Estimates, from a fitted model

Columns: ML-estimated volume per atom [Å³/atom]; ML-estimated Debye temperature [K]; ML-estimated bulk modulus [GPa]
Mo$_{2}$Na$_{2}$Se$_{7}$, 25.8 160 20.1
RbLiB$_{3}$SnHO$_{8}$ (space group #14), 11.60 400 47.5
LuNa$_{3}$Ge$_{2}$O$_{7}$, 13.98 390 72
Ta4NiS11 (space group R3), 19.54 260 57
Rb$_{2}$SeBr$_{6}$ (space group #225), 32.3 140 16.1
Na$_{4.5}$Ba$_{1.5}$GaAs$_{4}$, 26.5 250 31.8
Ti10H26PbI6N2, 13.74 250 26.1
Ag$_{5}$RhBa$_{2}$S$_{6}$, 22.3 200 48.8
Zr4PbH5NO2, 11.77 350 107
Sn$_{4}$V$_{2}$Sc, 19.86 300 93
SmB2Ir2, 14.63 270 195
Al$_{2}$BaP$_{2}$O$_{8}$F$_{2}$, 11.93 520 81
BaEu4B10Br2O19, 12.96 410 77
CoCeSO, 16.28 320 97
Cd$_{3}$Te$_{2}$Br$_{2}$ (space group #199), 31.1 140 24.0
AuLi$_{10}$O$_{6}$Cl, 10.33 520 67